Machine-learning estimates, not calculations

compound	symmetry	case	method	remark	result
3C-SiC	-	Be interstitial paired with a Fe atom at an interstitial site	ML-estimated HSE06	-	defect-pair binding energy for Be_i(0) + Fe_i(+1) → Be_i–Fe_i(+1) 0.98 eV
monoclinic HfO2	-	Sc at a site normally held by Hf in the first coordination shell of substitutional As on the Hf site	ML-estimated HSE06	shallow levels aren't counted	transition level above valence band (-2/-4) 5.06 eV
bixbyite Y2O3	-	interstitial N immediately neighbouring substitutional N on the O site	ML-estimated HSE06	-	binding energy (positive if they attract) (N_O(-1) + N_i(-2) → N_O–N_i(-3)) -0.44 eV
rutile GeO2	P42/mnm	Cr interstitial directly beside the Sc-on-Ge substitution	ML-estimated HSE06	shallow levels aren't counted	location of ε(+2/+1) above the valence band edge 1.75 eV
α-Al2O3	-	complex of substitutional W on the Al sublattice and a vacant O site	ML-estimated HSE06	shallow levels aren't counted	E_C − ε(-1/-2) 1.09 eV
hexagonal La2O3	-	W substituting for La in the first coordination shell of substitutional Ge on the La site	ML-HSE06	-	binding energy of the +4 complex 0.44 eV
Hf0.5Zr0.5O2 in hafnia's polar orthorhombic form, with Hf and Zr in alternate (001) planes	-	La on the Zr site paired with a C atom at an interstitial site	ML-predicted HSE06	-	binding energy (positive if they attract) (between neutral defects) 2.96 eV
ZnO	P63mc	Ti substituting Zn and migrating via a Zn vacancy in charge state 0, wurtzite	ML-r2SCAN	-	activation energy for migration 1.4 eV
orthorhombic Si2N2O	-	P replacing a Si atom paired with a Li_i interstitial	ML-HSE06	shallow levels aren't counted	transition level above valence band (+2/0) 3.31 eV
zinc-blende ZnTe	-	Sn atom at an interstitial site in charge state 0	estimated r2SCAN	-	migration barrier 0.69 eV
2H-MoS2	-	vacancy on the sulfur site next to a beryllium atom at an interstitial site	ML-predicted HSE06	-	energy lowering upon pairing, v_S(-1) + Be_i(+1) → v_S–Be_i(0) 2.46 eV
WS2	P63/mmc	migration of interstitial Cd, bulk 2H, charge +2	ML-predicted r2SCAN	-	diffusion barrier 0.74 eV
alpha-quartz SiO2	P3221	1NN complex of F at an interstitial site with S substituting for O	ML-estimated HSE06	-	binding energy (positive if they attract) (S_O(+1) + F_i(+1) → S_O–F_i(+2)) 2.76 eV
MgO	Fm-3m	P migration by the vacancy mechanism, rock-salt, on O's site, paired with a vacancy of O, charge -1	ML-r2SCAN	-	migration barrier 4.93 eV
monoclinic ZrO2	-	Si_Zr-H_i complex	estimated HSE06	-	reaction energy gain for Si_Zr(0) + H_i(+1) → Si_Zr–H_i(+1) 0.7 eV
cubic diamond (C)	-	extra, interstitial hydrogen atom beside tellurium in place of one carbon atom	surrogate HSE06	shallow levels aren't counted	thermodynamic +1/0 level above the valence band 4.4 eV
rutile (TiO2)	-	F_O-Sb_Ti pair	ML-HSE06	-	binding energy (positive if they attract) (F_O(0) + Sb_Ti(0) + e⁻ → F_O–Sb_Ti(-1)) 0.14 eV
β-Si3N4	-	complex of substitutional La on the Si sublattice and a K_i interstitial	ML-predicted HSE06	-	binding energy with the Fermi level at mid-gap 0.98 eV
zinc-blende BN	-	Ba replacing a B atom paired with N replacing a B atom	estimated HSE06	-	complex binding energy, Ba_B(0) + N_B(+1) → Ba_B–N_B(+1) 2.69 eV
diamond-cubic Ge	Fd-3m	nearest-neighbour pair of the Co_Ge substitutional defect and Zn occupying one Ge site	surrogate HSE06	-	binding energy (attraction positive) for Co_Ge(0) + Zn_Ge(-2) + h⁺ → Co_Ge–Zn_Ge(-1) 0.5 eV
w-AlN	-	In_Al substitution next to P substituting for N	surrogate HSE06	-	pair binding energy (In_Al(0) + P_N(+3) → In_Al–P_N(+3)) 0.5 eV
wurtzite GaN	-	Ba_Ga-O_N complex	ML-estimated HSE06	-	reaction energy gain for Ba_Ga(+1) + O_N(+1) → Ba_Ga–O_N(+2) 0.45 eV
monoclinic Ga2O3	-	Na replacing a Ga atom paired with P in place of one O atom	ML-estimated HSE06	-	association energy for Na_Ga(-2) + P_O(-1) → Na_Ga–P_O(-3) -1.05 eV